Surrogate-model predictions

{"formula": "orthorhombic V3B4(001)/cubic GaAs(110)", "xc": "surrogate r2SCAN+rVV10", "remark": "this method failed a lab check: work of separation", "work of separation W_sep [J m-2]": 2.81}
{"formula": "Fm-3m Ni(110) on Pm-3m CoAl(110)", "xc": "surrogate r2SCAN+rVV10", "work of separation W_sep [J m-2]": 4.2}
{"formula": "cubic Pd3Sn(111)/hexagonal BaNiO3(10-10)", "xc": "surrogate r2SCAN+rVV10", "remark": "this method failed a lab check: work of separation", "work of separation W_sep [J m-2]": 0.8}
{"formula": "cubic TiN(100)/tetragonal ZnF2(100)", "xc": "surrogate r2SCAN+rVV10", "remark": "this method failed a lab check: work of separation", "work of separation W_sep [J m-2]": 1.59}
{"formula": "tetragonal NbP(001)/cubic MnSe(100)", "xc": "surrogate r2SCAN+rVV10", "remark": "this method failed a lab check: work of separation", "work of separation W_sep [J m-2]": 2.24}
{"formula": "tetragonal HfH2(101)/loellingite FeAs2(010)", "xc": "surrogate r2SCAN+rVV10", "remark": "this method failed a lab check: work of separation", "work of separation W_sep [J m-2]": 2}
{"formula": "cubic Rb2Se(110)/cubic SrO(100)", "xc": "surrogate r2SCAN+rVV10", "work of separation W_sep [J m-2]": 0.32}
{"formula": "tetragonal Rb2CaH4(001)/trigonal BeF2(10-11)", "xc": "surrogate r2SCAN+rVV10", "work of separation W_sep [J m-2]": 0.36}
{"formula": "hexagonal WC(10-11)/B2 HoMg(100)", "xc": "surrogate r2SCAN+rVV10", "work of separation W_sep [J m-2]": 3.43}
{"formula": "Cu3Au-type PaIr3(100)/orthorhombic PtSi(011)", "xc": "surrogate r2SCAN+rVV10", "work of separation W_sep [J m-2]": 4.27}
{"formula": "cubic Co2MnGa(110)/cubic TiNiSn(110)", "xc": "surrogate r2SCAN+rVV10", "remark": "this method failed a lab check: work of separation", "work of separation W_sep [J m-2]": 4.29}
{"formula": "tetragonal ZnF2(110)/orthorhombic BaZnF4(110)", "xc": "surrogate r2SCAN+rVV10", "work of separation W_sep [J m-2]": 0.72}
{"formula": "CsCl-type LiTl(100)/hexagonal MgB2(10-11)", "xc": "surrogate r2SCAN+rVV10", "work of separation W_sep [J m-2]": 1.53}
{"formula": "Fm-3m Al(111) on P63/mmc MgMoN2(0001)", "xc": "surrogate r2SCAN+rVV10", "remark": "this method failed a lab check: work of separation", "work of separation W_sep [J m-2]": 1.55}
{"formula": "orthorhombic Ru2Si(001)/orthorhombic VB(111)", "xc": "surrogate r2SCAN+rVV10", "work of separation W_sep [J m-2]": 4.73}
{"formula": "rhombohedral Ni3S2(01-12)/trigonal Si3N4(10-10)", "xc": "surrogate r2SCAN+rVV10", "remark": "this method failed a lab check: work of separation", "work of separation W_sep [J m-2]": 2.47}